Machine-learning estimates, not calculations

[ML-r²SCAN] bulk 2H-WSe2, Sb diffusing interstitially, q=+1: migration barrier = 1.15 eV
[ML-r²SCAN] 4H-SiC, vacancy-assisted diffusion of substitutional Au on C sites, q=+1: migration barrier = 4.13 eV